Formula; Symmetry; System; Method; Remark; Result
amorphous 74SiO₂–26ZnO (mol%); -; -; ML-r2SCAN+rVV10; a learned potential made the glass; gravimetric density 2.76 g/cm^3
Fm-3m TiN(100) on F-43m ScPdSb(100); -; -; ML-r2SCAN+rVV10 with HSE06 band edges; this method failed a lab check; Ec − EF at the interface 0.39 eV
In₀.₄₃₇₅Al₀.₄₃₇₅Ga₀.₁₂₅Sb/GaP₀.₆₂₅Sb₀.₃₇₅ heterojunction, coherently strained to (001)-oriented GaSb; -; -; ML-HSE06 + spin-orbit coupling; this method failed a lab check; band offset CBM(GaP₀.₆₂₅Sb₀.₃₇₅) − CBM(In₀.₄₃₇₅Al₀.₄₃₇₅Ga₀.₁₂₅Sb) -0.66 eV
amorphous Si₀.₅₆Mg₀.₃B₀.₁₄O₀.₈₄₉N₀.₅₂₁; -; -; ML-r2SCAN with HSE06's shift; "a learned potential made the glass; this method failed a lab check"; predicted Eg (Tauc) 5.27 eV
rhombohedral K₄Ce₃ScS₈; R3̄m, #166; at 300 kelvin; ML-r2SCAN+rVV10; -; lattice thermal conductivity κ_pure of isotopically pure material 3.3 W/mK
interface between largely disordered Hf₃Ca and amorphous HfSiO₄, with 7 O/nm² at the interface; -; -; ML-r2SCAN; "a learned potential made the glass; this method failed a lab check"; effective work function of the metal on the dielectric 3.59 eV
(0001) rhombohedral FeCo₄Al₃ surface; R3̄m, #166; -; ML-PBEsol; -; work function Φ 4.49 eV
monoclinic SrYAgTe₃; P2₁/m, #11; -; ML-r2SCAN; -; heat of formation -1.43 eV per atom
Pd₂As contact on GaN(0001); -; -; ML-r2SCAN; -; interface energy E_int 1.38 J/m2
(110) cubic TlInCl₂ surface; P2₁3, #198; -; an ML model of the study of adsorption in HSE06+D4 (starting from r2SCAN's structures); -; H adsorption energy (HSE06+D4) 1.17 eV
amorphous Sb11Se55S34; -; -; ML-r2SCAN+rVV10; a learned potential made the glass; gravimetric density 3.79 g/cm^3
amorphous Zn36As9Se55; -; -; ML-r2SCAN+rVV10; a learned potential made the glass; ΔEf -0.50 eV per atom